Estimates for ideal, clean interfaces

{"formula": "Pm-3m Sr3BiN(110) on R3c BiAlO3(11-20)", "xc": "ML-r2SCAN+rVV10", "work of separation W_sep [J/m^2]": 1.65}
{"formula": "tetragonal BaZrN2(001)/rhombohedral Al4C3(0001)", "xc": "ML-r2SCAN+rVV10", "work of separation W_sep [J/m^2]": 0.98}
{"formula": "CsCl-type HoRh(100)/cubic ScN(100)", "xc": "ML-r2SCAN+rVV10", "remark": "this method failed a lab check: work of separation", "work of separation W_sep [J/m^2]": 2.24}
{"formula": "I4/m Ti5Te4(100) on Fm-3m BaF2(110)", "xc": "ML-r2SCAN+rVV10", "remark": "this method failed a lab check: work of separation", "work of separation W_sep [J/m^2]": 0.16}
{"formula": "I41md NbAs(001) on Pnma PdSi(101)", "xc": "ML-r2SCAN+rVV10", "work of separation W_sep [J/m^2]": 3.9}
{"formula": "cubic YH2(110)/hexagonal NbB2(0001)", "xc": "ML-r2SCAN+rVV10", "work of separation W_sep [J/m^2]": 2.44}
{"formula": "face-centered cubic Pt(111)/tetragonal RbAgO(110)", "xc": "ML-r2SCAN+rVV10", "remark": "this method failed a lab check: work of separation", "work of separation W_sep [J/m^2]": 0.92}
{"formula": "hexagonal Ti2GaC(0001)/orthorhombic Pd7Se4(110)", "xc": "ML-r2SCAN+rVV10", "work of separation W_sep [J/m^2]": 4.36}
{"formula": "CaCu5-type YCo5(0001)/cubic Ir(111)", "xc": "ML-r2SCAN+rVV10", "work of separation W_sep [J/m^2]": 4.8}
{"formula": "CsCl-type YAg(111)/cubic CoSi2(111)", "xc": "ML-r2SCAN+rVV10", "work of separation W_sep [J/m^2]": 2.79}
{"formula": "I-42d AgAlSe2(101) on P42/mnm ZnF2(110)", "xc": "ML-r2SCAN+rVV10", "work of separation W_sep [J/m^2]": 0.45}
{"formula": "Pm-3m TbMg(100) on Im-3m Nb(110)", "xc": "ML-r2SCAN+rVV10", "work of separation W_sep [J/m^2]": 2.94}
{"formula": "hexagonal Nb3Te4(10-10)/hexagonal BN(0001)", "xc": "ML-r2SCAN+rVV10", "remark": "this method failed a lab check: work of separation", "work of separation W_sep [J/m^2]": 0.45}
{"formula": "cubic Laves phase YPt2(110)/NaCl-type HgPo(110)", "xc": "ML-r2SCAN+rVV10", "work of separation W_sep [J/m^2]": 2.14}
{"formula": "rhombohedral Bi(0001)/rutile-type IrO2(100)", "xc": "ML-r2SCAN+rVV10", "work of separation W_sep [J/m^2]": 0.95}
{"formula": "P-3m1 ZrTe2(0001) on Cmcm BaZnOS(011)", "xc": "ML-r2SCAN+rVV10", "remark": "this method failed a lab check: work of separation", "work of separation W_sep [J/m^2]": 0.38}